Approximate values: calculated results with some random noise added.

The approximate r2SCAN number for the E<sub>mig</sub> within the (0 0 1) plane of ruthenium hopping between interstitial positions in ordered In<sub>0.5</sub>Ga<sub>0.5</sub>As (#115, ordered zinc-blende, charge state +2) (remark: At the highest saddle the closed shell isn't the lowest electronic state; If the spin changes on the way, to 2 unpaired electrons, the barrier in r2SCAN could be as low as 0.74 eV; If the spin changes on the way, to 2 unpaired electrons, the barrier in HSE06 could be as low as 0.81 eV) is about 0.35 eV.
This section concerns migration of the Te<sub>As</sub>–V<sub>As</sub> pair in GaAs (charge state -2), whose 3D migration barrier in approximate r2SCAN is 3.35 eV.
For Ga migration by the interstitial mechanism in InP (F-43m, zinc-blende, charge +3), we find the approximate HSE06 3D migration barrier to be 1.81 eV.
In approximate HSE06, the 3D migration barrier associated with migration of the As<sub>P</sub>–V<sub>P</sub> pair in GaP (charge state -1) is 2.8 eV.
Note on cobalt hopping between interstitial positions in Al<sub>2</sub>O<sub>3</sub> (#167, corundum, charge state +3) (remark: At the highest saddle the closed shell isn't the lowest electronic state; If the spin changes on the way, to 4 unpaired electrons, the barrier in r2SCAN in the smaller cell could be as low as 4.15 eV; If the spin changes on the way, to 2 unpaired electrons, the barrier in r2SCAN could be as low as 3.87 eV; If the spin changes on the way, to 2 unpaired electrons, the barrier in HSE06 could be as low as 3.60 eV): energy barrier for migration along [0 0 1] with approximate HSE06 is 3.59 eV.
Approximate r2SCAN E<sub>mig</sub> within the (0 0 1) plane for migration of the Ge<sub>Al</sub>–V<sub>Al</sub> pair in AlN (charge state -2): 2.8 eV.
If approximate HSE06 is used for palladium hopping between interstitial positions in Sc<sub>2</sub>O<sub>3</sub> (#206, bixbyite, charge state +2, unpaired electrons: 2) (remark: If the spin changes on the way, to 0 unpaired electrons, the barrier in r2SCAN could be as low as 1.37 eV; If the spin changes on the way, to 0 unpaired electrons, the barrier in HSE06 could be as low as 1.28 eV), the resulting 3D migration barrier is about 2.48 eV.
In approximate r2SCAN, the 3D migration barrier associated with indium hopping between interstitial positions in AlLaO<sub>3</sub> (#167, rhombohedral, charge state +3) (remark: The lowest form distorts the whole of the smaller supercell, so paths through it had only the larger one's lighter search) is 1.19 eV.
For a system consisting of migration of the Cu<sub>Cd</sub>–V<sub>Cd</sub> pair in CdTe (charge state -3) (remark: The guest and the vacancy have formal charges of one sign, so they may repel, and be kept together only by the definition), the approximate r2SCAN 3D migration barrier is about 1.21 eV.
With the approximate r2SCAN functional, the E<sub>mig</sub> within the (0 0 1) plane for Ge migration by the vacancy mechanism in Al2O3 (R-3c, corundum, on Al's site, paired with a vacancy of Al, charge -2) works out to about 1.7 eV.
If approximate HSE06 is used for migration of the N<sub>S</sub>–V<sub>S</sub> pair in WS<sub>2</sub> (#194, bulk 2H, charge state +1), the resulting E<sub>mig</sub> within the (0 0 1) plane is 3.98 eV.
For indium hopping between interstitial positions in GeO<sub>2</sub> (#152, α-quartz, charge state +3), the energy barrier for migration along [0 0 1] at the approximate r2SCAN level of theory is 0.10 eV.
